ML-DFT-r2SCAN gives In and Al on each other's sites in In4Pt4Al [P6_3/mmc, hexagonal] (charge: 0) an energy to exchange two nearby atoms of 0.4 eV.